Surrogate-model predictions for possibly hypothetical materials:

Nd2NiSi3 (space group P6/mmm) | ML-r²SCAN | optical absorption per unit volume of a small spherical particle in water between 700 and 1350 nm 5.4 μm²/μm³
intermetallic Li2AlGa3 (space group Cm) | ML-r²SCAN | optical absorption per unit volume of a small spherical particle in water between 700 and 1350 nm 3.3 μm²/μm³
Ca3ZrZn2 (space group C2/m) | ML-r²SCAN | optical absorption per unit volume of a small spherical particle in water between 700 and 1350 nm 6.3 μm²/μm³
Mg3 Te4 (space group I4/mmm) | ML-r²SCAN | optical absorption per unit volume of a small spherical particle in water between 700 and 1350 nm 12 μm²/μm³
intermetallic LaYCu4Pb4 (space group P4mm) | ML-r²SCAN | optical absorption per unit volume of a small spherical particle in water between 700 and 1350 nm 4.9 μm²/μm³
Sr2FeGe2 (space group C2/m) | ML-r²SCAN | optical absorption per unit volume of a small spherical particle in water between 700 and 1350 nm 4.3 μm²/μm³
intermetallic V2IrCo (space group P4/mmm) | ML-r²SCAN | optical absorption per unit volume of a small spherical particle in water between 700 and 1350 nm 3.6 μm²/μm³
Fe3AuGe5 (space group P6/mmm) | ML-r²SCAN | optical absorption per unit volume of a small spherical particle in water between 700 and 1350 nm 4.2 μm²/μm³
intermetallic Sn2Rh4Ir2In (space group I4/mmm) | ML-r²SCAN | optical absorption per unit volume of a small spherical particle in water between 700 and 1350 nm 3.7 μm²/μm³
intermetallic Ca2ThBi3Rh2 (space group P1) | ML-r2SCAN+rVV10 | optical absorption per unit volume of a small spherical particle in water between 700 and 1350 nm 4.7 μm²/μm³
intermetallic Y2Zn2Ag3 (space group Cmcm) | ML-r²SCAN | optical absorption per unit volume of a small spherical particle in water between 700 and 1350 nm 4.3 μm²/μm³
Au1 Hf2 Ru2 Sn8 Te4 (space group P4/mmm) | ML-r²SCAN | optical absorption per unit volume of a small spherical particle in water between 700 and 1350 nm 3.5 μm²/μm³
intermetallic Ca6Cu2Al (space group Immm) | ML-r²SCAN | optical absorption per unit volume of a small spherical particle in water between 700 and 1350 nm 5.7 μm²/μm³
intermetallic YCo5Ir2 (space group Immm) | ML-r²SCAN | optical absorption per unit volume of a small spherical particle in water between 700 and 1350 nm 4.0 μm²/μm³
Al2 Ga1 Ni1 Pt2 Zr3 (space group Amm2) | ML-r²SCAN | optical absorption per unit volume of a small spherical particle in water between 700 and 1350 nm 3.5 μm²/μm³
LaAuGa2 (space group Cmcm) | ML-r²SCAN | optical absorption per unit volume of a small spherical particle in water between 700 and 1350 nm 4.7 μm²/μm³
intermetallic Pt6Cu5Au (space group Cmmm) | ML-r²SCAN | optical absorption per unit volume of a small spherical particle in water between 700 and 1350 nm 3.9 μm²/μm³
Ir3 La6 Mg1 Pd6 Sr5 (space group Immm) | ML-r²SCAN | optical absorption per unit volume of a small spherical particle in water between 700 and 1350 nm 6.5 μm²/μm³
intermetallic Hf2InMg (space group P4/mmm) | ML-r²SCAN | optical absorption per unit volume of a small spherical particle in water between 700 and 1350 nm 6.4 μm²/μm³
LaAgPdAl2 (space group I-4m2) | ML-r²SCAN | optical absorption per unit volume of a small spherical particle in water between 700 and 1350 nm 5.5 μm²/μm³
ZrPtAs2 (zirconium platinum arsenide) (space group P4/nmm) | ML-r²SCAN | optical absorption per unit volume of a small spherical particle in water between 700 and 1350 nm 3.8 μm²/μm³
intermetallic CaNi3Sn2 (space group Cm) | ML-r²SCAN | optical absorption per unit volume of a small spherical particle in water between 700 and 1350 nm 6.5 μm²/μm³
intermetallic Ti2IrFe (space group P4/mmm) | ML-r²SCAN | optical absorption per unit volume of a small spherical particle in water between 700 and 1350 nm 4.5 μm²/μm³
intermetallic La3Pd8Bi (space group P2_12_12) | ML-r²SCAN | optical absorption per unit volume of a small spherical particle in water between 700 and 1350 nm 5.1 μm²/μm³